Estimates for ideal, clean interfaces

| formula | theory | remark | W_sep [J m⁻²] |
|---|---|---|---|
| D03 Fe3Si(100)/hexagonal Mg(0001) | ML-predicted r2SCAN+rVV10 | - | 2.33 |
| hexagonal V2AlC(10-10)/cubic LuRh2(110) | ML-predicted r2SCAN+rVV10 | - | 3.14 |
| monoclinic Hf2Te(001)/tetragonal Mn2Au(001) | ML-predicted r2SCAN+rVV10 | - | 1.92 |
| Al(001)/zinc blende-type SiC(110) interface | ML-predicted r2SCAN+rVV10 | this method failed its lab check | 2.58 |
| Fm-3m Rb2SnCl6(100) on I-42m Ag2BaGeS4(001) | ML-predicted r2SCAN+rVV10 | - | 0.26 |
| tetragonal Nb4N5(001)/tetragonal ZrSiS(001) | ML-predicted r2SCAN+rVV10 | - | 1.24 |
| α-Ga(100)/orthorhombic SnS(100) | ML-predicted r2SCAN+rVV10 | this method failed a lab check: work of separation | 0.56 |
| Fd-3m TiW(100) [bcc (100)] on P4/mmm TaRu(101) | ML-predicted r2SCAN+rVV10 | - | 4.46 |
| trigonal Ti3O(10-10)/triclinic Ca2V2O7(100) | ML-predicted r2SCAN+rVV10 | this method failed a lab check: work of separation | 3.14 |
| orthorhombic SrGa2Te4(010)/trigonal SnSe2(0001) | ML-predicted r2SCAN+rVV10 | - | 0.34 |
| cubic CoAl2O4(100)/tetragonal Rb2HgO2(001) | ML-predicted r2SCAN+rVV10 | - | 0.95 |
| ε-Ni3N(0001)/tetragonal BaTe3(101) | ML-predicted r2SCAN+rVV10 | this method failed a lab check: work of separation | 2.17 |
| NaCl-type GdSb(100)/cubic RuAl(100) | ML-predicted r2SCAN+rVV10 | - | 3.24 |
| cubic Cu3Au(110)/tetragonal Cu2ZnGeS4(110) | ML-predicted r2SCAN+rVV10 | this method failed a lab check: work of separation | 1.28 |
| P63/mmc Ti(0001) on R-3m RbDyO2(10-14) | ML-predicted r2SCAN+rVV10 | this method failed a lab check: work of separation | 1.89 |
| cubic RuSe2(100)/cubic CdS(100) | ML-predicted r2SCAN+rVV10 | - | 0.97 |
| P41212 Ti5Si4(100) on Fddd BaAu2P4(011) | ML-predicted r2SCAN+rVV10 | this method failed a lab check: work of separation | 2.5 |
| tetragonal Fe2B(101)/cubic RuAl(110) | ML-predicted r2SCAN+rVV10 | - | 4.03 |
| cubic Nb3Pt(100)/cubic LaRh2(100) | ML-predicted r2SCAN+rVV10 | - | 4.55 |
| tetragonal Sn(101)/tetragonal ScVO4(100) | ML-predicted r2SCAN+rVV10 | this method failed a lab check: work of separation | 0.46 |
| trigonal TiSe2(0001)/β-Zr2N2S(0001) | ML-predicted r2SCAN+rVV10 | this method failed a lab check: work of separation | 0.72 |
| orthorhombic AuSn4(010)/orthorhombic PtGe2(110) | ML-predicted r2SCAN+rVV10 | - | 1.03 |
| antifluorite Na2Te(111)/trigonal MgAl2C2(0001) | ML-predicted r2SCAN+rVV10 | - | 0.41 |
| hexagonal K3As(0001)/cubic BaSnO3(100) | ML-predicted r2SCAN+rVV10 | - | 1.39 |
| hexagonal WC(10-10)/ζ-Fe2N-type V2C(110) | ML-predicted r2SCAN+rVV10 | - | 5.44 |
| tetragonal AlInAs2(100) [zincblende (110)]/tetragonal AlGaAs2(112) [zincblende (110)] | ML-predicted r2SCAN+rVV10 | - | 1.88 |
| Y(0001)/AlN(10−10) interface | ML-predicted r2SCAN+rVV10 | this method failed its lab check | 2.65 |
| face-centered cubic Pt(100)/tetragonal Mo5Si3(110) | ML-predicted r2SCAN+rVV10 | - | 5.19 |
| Co(0001)/N-terminated Ti3AlN(001) interface | ML-predicted r2SCAN+rVV10 | this method has passed no lab check, and failed one on pairs that react | 3.48 |
| Sr(111)/N-terminated Ti3AlN(111) interface | ML-predicted r2SCAN+rVV10 | this method has passed no lab check, and failed one on pairs that react | 1.83 |
| R-3m RbDyS2(10-11) on Fm-3m Ar(111) | ML-predicted r2SCAN+rVV10 | - | 0.09 |
| Rh(111)/N-terminated Ta2N(−12−11) interface | ML-predicted r2SCAN+rVV10 | this method has passed no lab check, and failed one on pairs that react | 4.45 |